Estimated by a model fitted to DFT

tetragonal FePt(001)/trigonal SrSb2O6(11-20) interface
functional: ML-estimated r2SCAN+rVV10
remark: this method failed a lab check: work of separation
work of separation: 3 J/m²

I4/mmm Pt2Si(100) on P-1 Ca2V2O7(001)
functional: ML-estimated r2SCAN+rVV10
remark: this method failed a lab check: work of separation
work of separation: 0.9 J/m²

cubic PbSe(100)/tetragonal CaHCl(001) interface
functional: ML-estimated r2SCAN+rVV10
work of separation: 0.2 J/m²

Cmc21 WP2(010) on Pnma PbCl2(100)
functional: ML-estimated r2SCAN+rVV10
remark: this method failed a lab check: work of separation
work of separation: 0.4 J/m²

hexagonal Tm(0001)/cubic Nb3Pt(111) interface
functional: ML-estimated r2SCAN+rVV10
work of separation: 3.7 J/m²

monoclinic CuAl(10-1)/tetragonal YB4(110) interface
functional: ML-estimated r2SCAN+rVV10
work of separation: 3.4 J/m²

cubic ScPt(110)/B3 AlSb(110) interface
functional: ML-estimated r2SCAN+rVV10
remark: this method failed a lab check: work of separation
work of separation: 1.5 J/m²

Fm-3m HfB12(110) on I4/mcm CoSn2(101)
functional: ML-estimated r2SCAN+rVV10
work of separation: 2.6 J/m²